Estimated by a model fitted to DFT

When a film of Al5C3N (0001) on InSe (0001) (P-6m2) is calculated with ML-r2SCAN+rVV10, the separation work is 0.3 J/m^2. We ran ML-r2SCAN+rVV10 on a film of HoTl (111) on BaAu2P4 (001) (remark: this method failed a lab check: work of separation) and found that its separation work is 2.2 J/m^2. We ran ML-r2SCAN+rVV10 on a film of Zr5Ge3 (0001) on BaCu2O2 (001) (remark: this method failed a lab check: work of separation) and found that its separation work is 2.6 J/m^2. When a film of Ta (110) on Pt (100) is calculated with ML-r2SCAN+rVV10, the separation work is 6.9 J/m^2.